Calculated results with some random noise added

At the approximate HSE level, the Hf_Ge–P_Ge complex in quartz-type GeO2 shows a binding energy of the complex (neutral defects, positive = bound) of 0.43 eV. According to approximate HSE, the Ga_Si–Mn_i complex in Si has a binding energy of the complex (neutral defects, positive = bound) of 1.71 eV. According to approximate HSE, the P_In–v_In complex in indium phosphide InP (remark: P_In–v_In can rearrange into a lower defect; v_In(0) can rearrange into a lower defect; the host may rearrange around v_In(0); v_In can rearrange into a lower defect) has a binding energy of the complex (neutral defects, positive = bound) of 2.11 eV. At the approximate HSE level, the F_O–Sc_Mg complex in magnesium oxide MgO shows a binding energy of the complex (F_O[+] + Sc_Mg[+] -> (F_O–Sc_Mg)[2+], positive = bound) of -0.92 eV. At the approximate HSE level, the C_O–Ca_Ga complex in monoclinic Ga2O3 (remark: the host may rearrange around C_O–Ca_Ga(+1); the host may rearrange around C_O(+2)) shows a binding energy of the complex (C_O[2+] + Ca_Ga[−] -> (C_O–Ca_Ga)[+], positive = bound) of 1.42 eV. At the approximate HSE level, Cl on Te's site next to P on Te's site in zinc-blende CdTe (space group F-43m) shows a binding energy of the complex (neutral defects, positive = bound) of 1.95 eV. At the approximate HSE level, the Al_B–O_N complex in h-BN (space group No. 194) shows a binding energy of the complex (Al_B[−] + O_N[0] -> (Al_B–O_N)[−], positive = bound) of 3.45 eV. According to approximate HSE, Hf on Al's site next to interstitial H in α-Al2O3 (space group R-3c) has a binding energy of the complex (Fermi level in the middle of the gap, positive = bound) of -0.08 eV. According to approximate HSE, Mg on Hf's site next to interstitial H in monoclinic HfO2 (space group P21/c) (remark: the host may rearrange around Mg_Hf–H_i(+1)) has a binding energy of the complex (Mg_Hf[0] + H_i[+] -> (Mg_Hf–H_i)[+], positive = bound) of 0.4 eV. At the approximate HSE level, the Al_Si–Al_Si complex in zircon-type HfSiO4 (remark: the host may rearrange around Al_Si–Al_Si(+2)) shows a binding energy of the complex (Fermi level at the valence band maximum, positive = bound) of 0.67 eV. According to approximate HSE, the v_N–v_Si complex in orthorhombic Si2N2O (space group No. 36) (remark: v_N–v_Si can rearrange into a lower defect; v_N can rearrange into a lower defect; a lower state of v_Si(+1) may be missing; v_Si can rearrange into a lower defect) has a binding energy of the complex (v_N[+] + v_Si[+] -> (v_N–v_Si)[2+], positive = bound) of 2.25 eV. According to approximate HSE, the Ca_La–Ca_La complex in rhombohedral AlLaO3 has a binding energy of the complex (Ca_La[−] + Ca_La[−] -> (Ca_La–Ca_La)[2−], positive = bound) of 0.19 eV.